Rough figures, taken from calculations and perturbed at random

- tetragonal SrTiO3 (space group I4/mcm), vacancy of Sr next to a vacancy of Sr: approximate HSE06 (remark: sensitive to the host's soft mode; the perfect host can distort, which the reference lacks; the host may rearrange around v_Sr–v_Sr(0); the host may rearrange around v_Sr(0)) binding energy of the pair in charge state 0 0.82 eV
- monoclinic HfO2 (space group P21/c), nearest-neighbor pair of strontium in place of one hafnium atom and a calcium atom occupying a hafnium site: approximate HSE06 (remark: the host may rearrange around Ca_Hf–Sr_Hf(0); the host may rearrange around Ca_Hf(0); the host may rearrange around Sr_Hf(+2)) binding energy evaluated at the host's own trapped hole's level -0.51 eV
- InGaZnO4 (space group P2/m), vacancy on the Zn sublattice immediately neighbouring the Li-on-Zn substitution, an ordered alloy: approximate HSE06 (remark: the host may rearrange around Li_Zn–v_Zn(0); the host may rearrange around v_Zn(+1); a lower state of v_Zn(+1) may be missing) binding energy for E_F pinned at the valence band's top 0.13 eV
- monoclinic ZrO2, nearest-neighbor pair of interstitial F and Mg in place of one Zr atom: approximate HSE06 (remark: Mg_Zr–F_i can rearrange into a lower defect; F_i can rearrange into a lower defect) binding energy of the -3 complex -0.07 eV
- diamond cubic Si (space group Fd-3m), complex of N replacing a Si atom and substitutional Zn on the Si sublattice: approximate HSE06 pair binding energy (N_Si(+1) + Zn_Si(-1) → N_Si–Zn_Si(0)) 1.72 eV
- β-Ga2O3, In-on-Ga substitution with Ge substituting for Ga as its nearest neighbour: approximate HSE06 Fermi-level-dependent binding energy at mid-gap 0.12 eV
- bixbyite Sc2O3, Zr_Sc substitutional defect in the first coordination shell of one N atom in place of a host O atom: approximate HSE06 (remark: N_O–Zr_Sc(+5) has rearranged away from the named sites; N_O–Zr_Sc(+5) may not be converged) binding energy of the pair in charge state +5 -1.11 eV
- wurtzite ZnO (space group P63mc), N_O-Si_Zn pair: approximate HSE06 binding energy (positive if they attract) (N_O(-1) + Si_Zn(+2) → N_O–Si_Zn(+1)) 1.64 eV